Estimated by a model fitted to DFT

| formula | space group | system | functional | result |
|---|---|---|---|---|
| 2H-MoS2 | P63/mmc | complex of Al substituting for Mo and a Ta atom occupying a Mo site | estimated HSE06 | energy released by the reaction Al_Mo(-1) + Ta_Mo(-1) → Al_Mo–Ta_Mo(-2) -0.46 eV |
| 4H-SiC | - | Cl on C's site next to Sn on C's site | ML-HSE06 | defect-pair binding energy for Cl_C(+2) + Sn_C(0) → Cl_C–Sn_C(+2) 0.14 eV |
| Si2N2O | Cmc21 | Ca_Si-V_Si complex | surrogate HSE06 | binding energy of the -6 complex -2.17 eV |
| wurtzite BeO | - | nearest-neighbor pair of Zr replacing a Be atom and substitutional S on the O sublattice | surrogate HSE06 | binding energy (attraction positive) for S_O(0) + Zr_Be(+2) → S_O–Zr_Be(+2) 0.45 eV |
| monoclinic ZrO2 | P21/c | O interstitial in the first coordination shell of substitutional La on the Zr site | ML-estimated HSE06 | binding energy for E_F pinned at mid-gap 0.24 eV |
| zinc-blende ZnS | - | Ge_Zn-Li_Zn complex | estimated HSE06 | pair binding energy at total charge +1 0.95 eV |
| cubic Sc2O3 | - | complex of substitutional In on the Sc sublattice and P in place of one Sc atom | ML-estimated HSE06 | binding energy (positive if they attract) (In_Sc(0) + P_Sc(-2) → In_Sc–P_Sc(-2)) 0.23 eV |
| indium(III) phosphide | - | interstitial vanadium atom paired with substitutional tantalum on the indium site | surrogate hybrid DFT (HSE06) | pair binding energy for Ta_In²⁺ + vanadiumᵢ⁺ -> (Ta_In–vanadiumᵢ)³⁺ (positive if bound) -0.31 eV |
| wurtzite ZnO | P63mc | V_Zn-K_i complex | estimated HSE06 | binding energy (positive if they attract) (between neutral defects) 3.63 eV |
| monoclinic Ga2O3 | - | nearest-neighbor pair of a nickel atom at an interstitial site and copper replacing a gallium atom | surrogate HSE06 | energy lowering upon pairing, Cu_Ga(-1) + Ni_i(+2) → Cu_Ga–Ni_i(+1) 1.64 eV |
| m-HfO2 | - | As on Hf's site next to interstitial O | ML-estimated HSE06 | fixed-charge binding energy for As_Hf(+1) + O_i(0) → As_Hf–O_i(+1) 0.26 eV |
| germanium | - | interstitial Na and substitutional Zn on the Ge site side by side | ML-predicted HSE06 | charge-conserving binding energy for Zn_Ge(-2) + Na_i(+1) → Zn_Ge–Na_i(-1) 0.71 eV |
| Hf0.5Zr0.5O2 in hafnia's polar orthorhombic form, with Hf and Zr in alternate (001) planes | - | complex of strontium replacing a zirconium atom and substitutional titanium on the hafnium sublattice | surrogate HSE06 | charge-conserving binding energy for Sr_Zr(-2) + Ti_Hf(-1) → Sr_Zr–Ti_Hf(-3) -0.13 eV |
| cubic In2O3 | - | F on O's site next to La on In's site | ML-HSE06 | stabilization energy of the pair in F_O(+1) + La_In(0) → F_O–La_In(+1) 0.16 eV |
| α-Al2O3 | R-3c | one Y atom in place of a host Al atom immediately neighbouring substitutional Be on the Al site | ML-estimated HSE06 | reaction energy gain for Be_Al(+1) + Y_Al(0) → Be_Al–Y_Al(+1) 0.7 eV |
| wurtzite GaN | - | nearest-neighbor pair of interstitial oxygen and carbon replacing a nitrogen atom | surrogate HSE06 | neutral complex dissociation energy 1.3 eV |